Estimates for ideal, clean interfaces

At the ML-r2SCAN+rVV10 level, a fcc Cu(100)/orthorhombic ScGe(001) stack shows a separation work of 2.47 J/m².
According to ML-r2SCAN+rVV10, a cubic InP(111)A/trigonal CaMg2Sb2(0001) stack has a separation work of 0.94 J/m².
According to ML-r2SCAN+rVV10, a delafossite PtCoO2(0001)/cubic YPt3(100) stack has a separation work of 4.88 J/m².
According to ML-r2SCAN+rVV10, P63/mmc GaSe(0001) on R-3m Sb2Te2Se(0001) has a separation work of 0.22 J/m².
At the ML-r2SCAN+rVV10 level, a hexagonal YCu5(11-21)/tetragonal CoSn2(110) stack shows a separation work of 2.48 J/m².
According to ML-r2SCAN+rVV10, a tetragonal NdOBr(001)/L-Mg2NF(100) stack has a separation work of 0.33 J/m².
At the ML-r2SCAN+rVV10 level, a hexagonal Ho(10-10)/tetragonal W2B(001) stack shows a separation work of 4.07 J/m².
At the ML-r2SCAN+rVV10 level, a tetragonal CrO2(110)/cubic InSb(110) stack (remark: this method failed a lab check: work of separation) shows a separation work of 1.35 J/m².
At the ML-r2SCAN+rVV10 level, a tetragonal TiAlN2(110) [rock salt (100)]/inverse perovskite Ti3InN(100) stack shows a separation work of 4.54 J/m².
At the ML-r2SCAN+rVV10 level, an A15 Nb3Te(110)/kesterite-type Cu2ZnSnS4(100) stack (remark: this method failed a lab check: work of separation) shows a separation work of 3.66 J/m².
At the ML-r2SCAN+rVV10 level, an orthorhombic PtO2(100)/chalcopyrite CuInTe2(110) stack shows a separation work of 1.48 J/m².
At the ML-r2SCAN+rVV10 level, a tetragonal LaCuOSe(102)/anti-K2NiF4-type Ca4P2O(110) stack shows a separation work of 0.88 J/m².
According to ML-r2SCAN+rVV10, a TaN(11-20) (P-62m)/orthorhombic FeAl3Si2(001) stack has a separation work of 2.82 J/m².
At the ML-r2SCAN+rVV10 level, a tetragonal TiAl(001)/rhombohedral CuGaO2(01-12) stack (remark: this method failed a lab check: work of separation) shows a separation work of 3.07 J/m².
According to ML-r2SCAN+rVV10, Pm-3m ScRh3(100) on C2/m CuAl(10-1) has a separation work of 5.1 J/m².
At the ML-r2SCAN+rVV10 level, a tetragonal TaRu(101)/tetragonal FePt(001) stack shows a separation work of 5.15 J/m².